hexagonal V$_{2}$AlC(0001)/tetragonal SnO(001) Schottky contact by ML-r2SCAN+rVV10 with HSE06 band edges (remark: this method failed a lab check) => n-type Schottky barrier height -0.09 eV
TiFeCoZn intermetallic in F-43m, No. 216, (110) face by an ML model of the study of adsorption in HSE06 (starting from r2SCAN's structures) => H adsorption energy (HSE06) -1.01 eV
zirconium nitride Zr$_{4}$N$_{5}$ in P-1, No. 2, (-311) face by ML-r2SCAN => WF 2.76 eV
Ca$_{3}$Ag$_{2}$Zn intermetallic in P4/mmm, No. 123, (102) face by ML-r2SCAN => WF 2.91 eV
ScMgGa3 in Cmcm by ML-r2SCAN => formation energy from the elements -0.41 eV/atom
MgZnPdBr6 in P-31c, at 300 K by ML-r2SCAN => isotopically pure lattice thermal conductivity 1.25 W/mK
ZnSiAs$_{2}$ in I-42d, No. 122, substitutional aluminum impurity at the silicon site, Δμ at the growth limit of lowest defect ΔH$_{f}$ by ML-r2SCAN with HSE06 band edges (remark: further charges may be stable) => defect formation energy at mid-gap -0.33 eV
RbYS$_{2}$O$_{8}$ in Pmn2$_{1}$, No. 31 by ML-r2SCAN => m$_{e}$* 2.9 m_0
TiZnO$_{x}$N$_{y}$ glass (Ti:Zn = 91:9, O:N = 87:13) by ML-r2SCAN (remark: a learned potential made the glass) => low-frequency dielectric constant 32.5
Li$_{2}$SrFe$_{3}$ intermetallic in Cmcm, No. 63, (110) face by ML-RPBE => E$_{ads}$(C) from RPBE 2.02 eV
tantalum cobalt nickel sulfide Ta$_{3}$CoNiS$_{7}$ in P-3, No. 147, (0001) face by ML-r2SCAN => WF 4.84 eV
CsSO$_{3}$Cl in P2$_{1}$/c, No. 14, (012) face by ML-r2SCAN => ionization potential 7.34 eV
monolayer ZrSe3 on 1T-TaS2 by ML-r2SCAN+rVV10 => work of separation without relaxation 0.32 J m⁻²
perovskite LaLuO$_{3}$(100)/hexagonal YCuO$_{2}$(11-20) by ML-r2SCAN+rVV10 (remark: this method failed a lab check) => W$_{sep}$ 1.64 J m⁻²
La$_{0.65}$Ti$_{0.29}$Na$_{0.06}$O$_{1.585}$ glass by ML-r2SCAN with HSE06's shift (remark: a learned potential made the glass; this method failed a lab check) => predicted Tauc gap 4.69 eV
GaSi5Se8 in C2/m, (20-1) surface by ML-r2SCAN => ionization potential 5.28 eV